Task: estimate the ML-DFT (r2SCAN) result for CsBS3 (space group P2_1/c).
Answer: DOS effective mass m*_DOS (holes) 3.42 mₑ

Task: estimate the ML-r²SCAN+rVV10 shifted to the HSE06 gap result for BaSrGaSbSe5 (space group Imma).
Answer: nc(589 nm) 3.28

Task: estimate the ML-DFT (r2SCAN) result for the (100) facet of magnesium orthotellurate (space group P2_1/c).
Answer: predicted forbidden gap width at the crystal surface 2.89 eV

Task: estimate the ML-r²SCAN+rVV10 result for Ti4BiSb2S (space group P2/m).
Answer: real part of the dielectric function at 633 nm 4.2

Task: estimate the ML-DFT (r2SCAN) result for Pt3In2Al2 (space group C2/m).
Answer: product of resistivity and electron mean free path along the most favourable axis 11.2 ×10⁻¹⁶ Ω m²

Task: estimate the ML-DFT (r2SCAN) result for EuCrTeO6 (space group P-31c) (absolute temperature 300 K).
Answer: four-phonon share of heat-carrying phonon scattering in per cent 3.50

Q: What does ML-r²SCAN+rVV10 shifted to the HSE06 gap give for Cs2AgGeBr5 (space group P4/mmm)?
A: The Δn at 589 nm is 0.59.

Q: What does ML-DFT (r2SCAN) give for ZrNb4 (space group C2/m)?
A: The bulk modulus is 149 GPa.